Neural-network predictions for real and hypothetical materials:

ML-r2SCAN run on La3Ni2C2N3 (I4/mmm), neutral La vacancy, La-rich finished: formation energy = 4.14 eV
ML-HSE06 run on BaO8Ta2Ti (P21/m) finished: predicted band gap = 4.74 eV